Machine-learning estimates, not calculations

zircon-type HfSiO4, complex of Al substituting for Hf and As substituting for Hf by ML-estimated hybrid DFT (HSE06) (remark: shallow levels aren't counted) → transition level (0/-2) below Ec 3.3 eV
rutile TiO2 (P42/mnm), interstitial Be next to interstitial Co by ML-hybrid DFT (HSE06) (remark: shallow levels aren't counted) → transition level (+5/+4) below Ec 2.39 eV
4H-SiC (P63mc), Zr on C's site next to interstitial H by ML-hybrid DFT (HSE06) (remark: shallow levels aren't counted) → donor level (+1/0) below Ec 1.27 eV
ferroelectric orthorhombic HfO2, complex of P substituting for Hf and Ti substituting for Hf by ML-hybrid DFT (HSE06) (remark: shallow levels aren't counted) → donor level (+1/0) below Ec 2.36 eV